# Values estimated by a neural network for real and hypothetical materials

* Li47FS24 (space group Amm2): ML-r²SCANh enthalpy of formation -1.49 eV atom⁻¹
* Nb2AlNiPRh (space group P1): ML-r2SCAN meta-GGA K_0 209 GPa
* Al0.51Y0.49 glass (ρ = 2.180 g/cm³): ML-r²SCAN+rVV10 (remark: a learned potential made the glass) per-atom formation energy -0.25 eV atom⁻¹
* Mn2CrVSe6 (space group R3): ML-r2SCAN meta-GGA plasma frequency 1.26 eV
* Zn3RuSe8 (space group R-3), Zn/Se site exchange, charge: 0: ML-r2SCAN meta-GGA site-exchange energy for two neighboring atoms 2.37 eV
* PdGe (space group P-3m1): ML-r2SCAN meta-GGA intrinsic resistivity at 300 K 15.9 micro-ohm cm
* LuAl2CuPb3O12 (space group P-1): ML-HSE06 hybrid DFT predicted bandgap energy 1.81 eV
* NH4Cu2F5·NH3 (space group Cc): ML-r²SCAN+rVV10 G 21.9 GPa